ML-HSE predicts that ZnCaCs$_2$P$_2$ (P-4m2, tetragonal) has an estimated energy band gap of 1.75 eV.